Approximate values: calculated results with some random noise added.

Our approximate DFT-r2SCAN estimate of the segregation energy (from the interior of Si) for B_Si at the GaP/Si(001) heterointerface (1.69×10¹⁴/cm²) is about -0.2 eV.
The approximate DFT-HSE06 number for the partition energy (inside In0.25Ga0.75As less inside GaAs) of substitutional Sc on the Ga or In site at the In$_{0.25}$Ga$_{0.75}$As/GaAs(001) heterointerface (1.56×10¹⁴/cm²) is -0.38 eV.
When cubic La$_2$Hf$_2$O$_7$(110) deposited on cubic PbTe(110) is treated with approximate r2SCAN+rVV10, the work of separation is about 0.47 J/m².
Modelling B in W at 600 K with approximate DFT-r2SCAN, one finds that the segregation energy at the deepest site is about -4.38 eV.
In this work, the metastable transition level below conduction band (0/-1) for Al on Ge's site next to N on Ge's site in diamond-cubic Ge (Fd-3m) at the approximate DFT-HSE06 level is about -0.01 eV.
For crystalline Ni3Ti on amorphous ZrO2 with 7 O/nm² between them (remark: a learned potential made the glass), approximate DFT-r2SCAN gives the unrelaxed work of separation as 4.1 J/m².
